A fitted model's guesses for materials that may not exist (not calculations):

NaRh4I5 (I4/m)
functional: ML-HSE06
estimated min. direct gap (incl. SOC): 1.4 eV

MnGeAsS (Immm, orthorhombic)
functional: ML-HSE06
estimated min. direct gap (incl. SOC): 0.6 eV

silver beryllium phosphide (Ag₄BeP₂) (R3̄m, rhombohedral)
functional: ML-GW (G₀W₀@r2SCAN)
estimated min. direct gap (incl. SOC): 0.8 eV

Na3ScIn4Se9 (C2/c)
functional: ML-HSE06
estimated min. direct gap (incl. SOC): 2.0 eV

C₂H₂Cu₃F₂N₃ (P2/c, monoclinic)
functional: ML-r2SCAN+rVV10
estimated min. direct gap (incl. SOC): 2.0 eV

copper indium oxide (CuIn₃₁O₃₂) (I4mm, tetragonal)
functional: ML-GW (G₀W₀@r2SCAN)
estimated min. direct gap (incl. SOC): 1.7 eV

LiIrBr4 (Cmme)
functional: ML-HSE06
estimated min. direct gap (incl. SOC): 2.5 eV

copper indium aluminum telluride (Cu₂InAlTe₄) (I4̄, tetragonal)
functional: ML-GW (G₀W₀@r2SCAN)
estimated min. direct gap (incl. SOC): 1.2 eV

Ba5CaCeTh2P8 (C2/m)
functional: ML-HSE06
estimated min. direct gap (incl. SOC): 1.0 eV

Be3CdSn4Sb8 (P2)
functional: ML-GW (G₀W₀@r2SCAN)
estimated min. direct gap (incl. SOC): 0.6 eV

barium lanthanum indium sulfide (Ba₂LaInS₅) (Cmc2₁, orthorhombic)
functional: ML-HSE06
estimated min. direct gap (incl. SOC): 2.6 eV

beryllium lead sulfide (BePb₃S₄) (Cmmm, orthorhombic)
functional: ML-HSE06
estimated min. direct gap (incl. SOC): 0.6 eV

Ba2TeO5 (Cmcm)
functional: ML-HSE06
estimated min. direct gap (incl. SOC): 4.2 eV

C₁₃H₁₂I₂N₄OPb (P1̄, triclinic)
functional: ML-HSE06
estimated min. direct gap (incl. SOC): 2.7 eV

Na₂AlSi₃N₇ (C2/c, monoclinic)
functional: ML-HSE06
estimated min. direct gap (incl. SOC): 4.5 eV

CsUO₃I (P2₁/m, monoclinic)
functional: ML-HSE06
estimated min. direct gap (incl. SOC): 2.1 eV